# Output of a DFT surrogate for possibly hypothetical materials

According to ML-r2SCAN, a Bi3Pt electrode on a-ZrO2, interfacial oxygen 7 nm⁻² (remark: a learned potential made the glass) has a rigid work of separation of 2.32 J m⁻².

According to ML-r2SCAN, amorphous Sc0.47La0.28Ga0.25O0.6N0.6 (remark: a learned potential made the glass) has a static relative permittivity of 23.4.

According to ML-HSE06, MnVF6 (P-1) has a high-frequency dielectric constant of 2.58.

According to ML-r2SCAN, CeThZr4N8 (Amm2) has a shear modulus of 105 GPa.

According to ML-r²SCAN and PBEsol+U, RaFeSiAsF5 (P-1) has a high-frequency dielectric constant of 3.86.

At the ML-r2SCAN level, Al2GeS4 (P-3m1) shows an effective mass of electrons of 0.59 mₑ.

At the ML-r²SCAN+rVV10 with HSE06 band edges level, rhombohedral ZnCO3(10-14) with a CsCl-type PrHg(110) overlayer (remark: this method failed a lab check; 4f levels left out) shows an n-SBH of 1.62 eV.

At the ML-r2SCAN level, the (001) surface of Cu2ZrSi (Cmcm) shows a work function φ of 4.34 eV.